Estimated by a model fitted to DFT

Q: What does surrogate HSE give for a vacancy–barium defect pair (V(Ge)–Ba(Ge)) in alpha-quartz germanium dioxide?
A: The complex binding energy for Ba(Ge)′ + V(Ge)^{×} → (Ba(Ge)-V(Ge))′ (energy cost of separating the pair) is 3.67 eV.

Task: estimate the ML-predicted HSE result for a titanium–chlorine defect pair (Ti(Al)–Cl(N)) in 2H-aluminum nitride.
Answer: complex binding energy for Cl(N)^{•} + Ti(Al)^{×} → (Cl(N)-Ti(Al))^{•} (energy cost of separating the pair) 1.76 eV

Q: What does ML-HSE give for a magnesium–silver defect pair (Mg(Hf)–Ag(Hf)) in monoclinic hafnium oxide?
A: The complex binding energy for Ag(Hf)^{×} + Mg(Hf)^{×} → (Ag(Hf)-Mg(Hf))^{×} (energy cost of separating the pair) is 0.99 eV.

Task: estimate the ML-predicted HSE result for a gallium–chlorine defect pair (Ga(Si)–Cl(Si)) in silicon-I.
Answer: complex binding energy for Cl(Si)^{•} + Ga(Si)′ → (Cl(Si)-Ga(Si))^{×} (energy cost of separating the pair) 1.38 eV

Q: What does ML-predicted r²SCAN give for barium hopping between interstitial positions in θ-alumina (q=+2)?
A: The migration barrier is 1.25 eV.

Task: estimate the ML-predicted HSE result for a lanthanum–hafnium defect pair (La(Sn)–Hf(Sn)) in cassiterite (tin dioxide) (remark: shallow levels aren't counted).
Answer: ε(1-/0) − Ev 0.89 eV

Task: estimate the ML-predicted HSE result for phosphorus hopping between interstitial positions in zinc-blende ZnSe (q=-1).
Answer: migration barrier 0.88 eV

Task: estimate the estimated HSE result for a vacancy–sulfur defect pair (V(Ti)–S(O)) in anatase titanium dioxide.
Answer: complex binding energy for S(O)^{••••} + V(Ti)′′′′ → (S(O)-V(Ti))^{×} (energy cost of separating the pair) 3.8 eV

Q: What does ML-predicted HSE give for Be on Mo's site next to Se on S's site in 2H-MoS2 [P63/mmc]?
A: The complex binding energy for EF = Ev + Eg/2 (energy cost of separating the pair) is 0.11 eV.

Task: estimate the ML-HSE result for a lutetium–hafnium defect pair (Lu(Si)–Hf(Si)) in α-quartz silica [P3221, no. 154] (remark: shallow levels aren't counted).
Answer: ε(0/1+) − Ev 1.01 eV

Q: What does surrogate HSE give for a nickel–lithium defect pair (Ni(i)–Li(i)) in rock-salt magnesium oxide?
A: The complex binding energy for Li(i)^{•} + Ni(i)^{•••} → (Li(i)-Ni(i))^{••••} (energy cost of separating the pair) is -1.17 eV.

Q: What does ML-predicted HSE give for an yttrium–manganese defect pair (Y(Ca)–Mn(Ca)) in calcium fluoride (CaF2) [Fm-3m, no. 225] (remark: shallow levels aren't counted)?
A: The ε(0/1+) − Ev is 6.58 eV.

Q: What does ML-estimated HSE give for Sr on C's site next to vanadium (V, which isn't a vacancy) on Si's site in 4H-SiC [P63mc]?
A: The complex binding energy for Sr(C)^{•} + vanadium(Si)^{•} → (Sr(C)-vanadium(Si))^{••} (energy cost of separating the pair) is 1.52 eV.

Q: What does estimated HSE give for a tungsten–lithium defect pair (W(In)–Li(In)) in bixbyite indium oxide [Ia-3, no. 206]?
A: The complex binding energy for Li(In)′′ + W(In)^{•••} → (Li(In)-W(In))^{•} (energy cost of separating the pair) is 2.56 eV.

Q: What does surrogate r²SCAN give for tantalum hopping between interstitial positions in β-silicon nitride (q=+3)?
A: The migration barrier is 0.97 eV.

Q: What does ML-predicted HSE give for an yttrium–calcium defect pair (Y(Ga)–Ca(Ga)) in wurtzite gallium nitride?
A: The complex binding energy for Ca(Ga)′ + Y(Ga)^{×} → (Ca(Ga)-Y(Ga))′ (energy cost of separating the pair) is -0.07 eV.

Q: What does ML-predicted HSE give for a gallium–germanium defect pair (Ga(i)–Ge(Ga)) in beta-gallium oxide?
A: The complex binding energy for n-type limit, EF = Ec (energy cost of separating the pair) is 0.22 eV.

Task: estimate the ML-estimated HSE result for a silicon–antimony defect pair (Si(O)–Sb(Hf)) in zircon-type hafnium silicate (remark: shallow levels aren't counted).
Answer: ε(1+/3+) − Ev 2.67 eV

Task: estimate the estimated HSE result for B on N's site next to Ni on B's site in h-BN [P63/mmc].
Answer: complex binding energy for B(N)^{•} + Ni(B)^{•} + h⁺ → (B(N)-Ni(B))^{•••} (energy cost of separating the pair) 3.77 eV

Q: What does ML-predicted HSE give for a sodium–phosphorus defect pair (Na(i)–P(In)) in IGZO (InGaZnO4) [P2/m, no. 10] (ordered alloy phase)?
A: The complex binding energy for P(In)^{×} + Na(i)^{•} → (P(In)-Na(i))^{•} (energy cost of separating the pair) is 0.47 eV.

Q: What does ML-HSE give for S on Ge's site next to vanadium (V, which isn't a vacancy) on Ge's site in zinc-blende SiGe [F-43m] (an ordered alloy)?
A: The complex binding energy for p-type limit, EF = Ev (energy cost of separating the pair) is -0.21 eV.

Q: What does ML-HSE give for a vacancy–tantalum defect pair (V(S)–Ta(Zn)) in cubic zinc sulfide?
A: The complex binding energy for neutral defects (energy cost of separating the pair) is 1.16 eV.

Task: estimate the ML-r²SCAN result for vanadium hopping between interstitial positions in zinc-blende indium phosphide (q=+1).
Answer: migration barrier 0.99 eV

Task: estimate the surrogate HSE result for silver hopping between interstitial positions in diamond-cubic carbon (q=+1).
Answer: migration barrier 2.38 eV